Estimates, from a fitted model

# ML-estimated lattice constant a [Angstrom]; ML-estimated Debye temperature Θ_D [K]; ML-estimated volume per atom [Å³]; ML-estimated formation enthalpy [eV/atom]
PdLa₃Br₃ (space group I4₁32, cubic): 12.4 170 31.2 -1.6
ZnIn2O2.6Se1.4 (space group Fd-3m): 7.1 315 16.11 -1.5
Sb₅Rh₃ (space group P6₃/mcm, hexagonal): 7.4 294 20.8 -0.43
Sc0.96Ir0.04 (space group Fm-3m): 6.7 337 24.2 -0.20
Y10Ir0.28Cd3.72 (space group P63/mmc): 8.5 224 29.0 -0.26
PrSb2IO4 (space group P4/mmm): 4.00 277 18.45 -2.0
PdCu₂GeS₄ (space group I4̄2m, tetragonal): 5.27 313 18.58 -0.42
Fe2Ni21B6 (space group Fm-3m): 10.8 455 9.72 -0.24
Na₂O₅PdSi (space group P4/nmm, tetragonal): 7.1 446 12.23 -2.0
Ca2.97Ba0.03Fe2Si3O12 (space group Ia-3d): 12.4 718 11.00 -3.0
Er₃Ba₂As₂Se₂ (space group I4/mmm, tetragonal): 4.44 232 28.1 -1.8
SnTb₂O₂ (space group I4/mmm, tetragonal): 3.89 250 19.53 -2.8
Fe₂Li₃Ag₃F₁₂ (space group Ia3̄d, cubic): 9.5 311 12.33 -2.3
Cu₂NdLi₅N₁₂O₂₄ (space group Pn3̄, cubic): 9.8 323 11.49 -0.8
TaGeOs₂ (space group Fm3̄m, cubic): 5.73 277 14.69 -0.25
HfPPr (space group P4/nmm): 4.00 263 22.6 -1.2
GaInZnSe₄ (space group I4̄, tetragonal): 5.61 233 25.3 -0.76
TlSiPd₅ (space group P4/mmm, tetragonal): 4.02 278 15.51 -0.47
FeMnSbF (space group P4/nmm, tetragonal): 4.00 232 16.34 -1.0
Al₂Fe₀.₇₉Cu₀.₂₁O₄ (space group Fd3̄m, cubic): 8.4 717 9.62 -2.9
Mn₄ZnCoO₈ (space group Fd3̄m, cubic): 8.8 514 10.68 -1.9
LiAlSeTe (space group I4̄2d, tetragonal): 6.07 237 25.8 -1.0
FeNiErO₄ (space group R3̄m, rhombohedral): 5.49 461 11.42 -2.4
BSnSbO₆ (space group P4₂nm, tetragonal): 4.97 584 10.72 -2.0
Rb3P2Br4.97I4.03 (space group P-3m1): 8.4 125 37.5 -1.0
Fe₄SmN₈ (space group I4/mmm, tetragonal): 7.3 475 10.93 -0.22
Gd4MgCo (space group F-43m): 13.4 189 27.1 -0.17
Sr3TeV2S9 (space group Pm-3m): 8.5 244 23.9 -1.4
NbInAu (space group P4/nmm, tetragonal): 4.25 250 18.80 -0.13
Sr2SmSbO6 (space group Fm-3m): 7.1 444 14.47 -3.0
BaAs₂Ni₁.₉₅Co₀.₀₅ (space group I4/mmm, tetragonal): 4.12 237 20.0 -0.71
Sc₂CoPRu₄ (space group I4/mcm, tetragonal): 6.31 358 14.37 -0.60